# Neural-network predictions for materials that may not exist (not simulated directly)

We ran ML-r2SCAN+rVV10 shifted to the HSE06 gap on diterbium trisulfide (Tb2S3) in Pnma (remark: 4f levels left out) and found that its estimated blueshift of the absorption onset from the bandgap is 0.715 eV.